# Learned estimates of DFT results for possibly hypothetical materials (not simulated directly)

Compound  Theory  Remark  Work of separation [J/m²]
Sr(111) on VN(001) (rock salt structure)  ML-r2SCAN+rVV10  this method failed a lab check  1.33
Ir (111)/B-terminated W2B (001) (CuAl2 type) stack  ML-r2SCAN+rVV10  this method failed a lab check  4.94
Rh (001)/Al-terminated Nb2AlC (0001) (211 MAX type) stack  ML-r2SCAN+rVV10  this method failed a lab check  5.45
Co (0001)/RuSi (110) (caesium chloride type) stack  ML-r2SCAN+rVV10  this method failed a lab check  4.06
Cu(111) on YVO4(110) (zircon structure)  ML-r2SCAN+rVV10  this method failed a lab check  0.71
Cr (110)/Bi2O3 (−101) (bismite type) stack  ML-r2SCAN+rVV10  this method failed a lab check  2.20
K(110) on LiTaO3(11−20) (lithium niobate structure)  ML-r2SCAN+rVV10  this method failed a lab check  0.67
Fe (110)/LaScO3 (100) (orthorhombic perovskite type) stack  ML-r2SCAN+rVV10  this method failed a lab check  1.80
Sb (0001)/PtSi (210) (MnP type) stack  ML-r2SCAN+rVV10  this method failed a lab check  0.99
Cu(001) on ZrO2(210) (polar orthorhombic hafnia structure)  ML-r2SCAN+rVV10  this method failed a lab check  1.19
K (110)/ThO2 (110) (fluorite type) stack  ML-r2SCAN+rVV10  this method failed a lab check  0.59
Ta (110)/SnO2-terminated BaSnO3 (001) (cubic perovskite type) stack  ML-r2SCAN+rVV10  this method failed a lab check  3.38
Ti (0001)/IrO2 (100) (rutile type) stack  ML-r2SCAN+rVV10  this method failed a lab check  6.43
Pt3Sn (111)/Pd-terminated PdCoO2 (0001) (delafossite type) stack  ML-r2SCAN+rVV10  this method failed a lab check  4.02
NiAl (110)/SiO2 (001) (α-cristobalite structure) stack  ML-r2SCAN+rVV10  this method failed a lab check  1.72
TiAl (101)/MgAl2O4 (001) (spinel type) stack  ML-r2SCAN+rVV10  this method failed a lab check  0.85
CuAu (101)/Pd-terminated PdCoO2 (0001) (delafossite type) stack  ML-r2SCAN+rVV10  this method failed a lab check  3.73
V (110)/GaN (10−10) (wurtzite type) stack  ML-r2SCAN+rVV10  this method failed a lab check  3.56
K (110)/YF3 (001) (β-YF3 type) stack  ML-r2SCAN+rVV10  this method failed a lab check  0.53
Ir (001)/HfSi2 (111) (C49 type) stack  ML-r2SCAN+rVV10  this method failed a lab check  5.05
V (110)/TaSi2 (0001) (C40 type) stack  ML-r2SCAN+rVV10  this method failed a lab check  5.22
Sn(100) on Al2SiO5(101) (andalusite structure)  ML-r2SCAN+rVV10  this method failed a lab check  0.43
Pb (111)/VB (111) (CrB type) stack  ML-r2SCAN+rVV10  this method failed a lab check  1.79
CuZn(110) on OsB2(210) (ruthenium diboride structure)  ML-r2SCAN+rVV10  this method failed a lab check  2.84